A fitted model's guesses for possibly hypothetical materials

amorphous Ge53Se28S19 (at.%)
functional: ML-DFT-r2SCAN
remark: a learned potential made the glass
static k value: 20

Li6O4 (P2/m, monoclinic)
functional: ML-DFT-r2SCAN
electronic contribution to the dielectric constant: 2.8